NbRuCoIr [Pmmm, orthorhombic]; ML-DFT (r2SCAN); CIELAB lightness L* 84.1
Mg(AsF6)2 [P-1, triclinic], for T = 300 K; ML-r2SCAN+rVV10; median MFP of heat-carrying phonons 12.3 nm
Co4SiAs2Se [I4mm, tetragonal]; ML-DFT (r2SCAN); longitudinal sound velocity 5.66 km s⁻¹
HfTaInN [P-3m1, trigonal]; ML-DFT (r2SCAN); C44 110.6 GPa
Cu2HgSrTe3S [Cm, monoclinic]; ML-r2SCAN+rVV10; zero-point energy 22.1 meV per atom
Mg2GaTaO6 [R3]; ML-r2SCAN shifted to the HSE06 gap; ordinary index no at 589 nm (E ⊥ c) 1.98
SrCu3 [P2/c, monoclinic]; ML-DFT (r2SCAN); volume per atom 19.2 Å³ per atom
MgCo4Si2 [Cmmm, orthorhombic]; ML-DFT (r2SCAN); interband imaginary permittivity ε″ at 2 eV 20.3
TlPuCl5 [C2/c, monoclinic]; ML-r2SCAN+rVV10; valence-band separation Ev1 − Ev2 within the VBM spin channel 0.068 eV
BiAuOS [P21, monoclinic]; ML-r2SCAN + SOC; spin-splitting coefficient αCB 0.6687 eV Å
KGdCuO3 [Immm, orthorhombic]; ML-r2SCAN+U and HSE06; refractive index 1.98
SrRuRhLa2 [I-4m2]; ML-DFT (r2SCAN); C33 64 GPa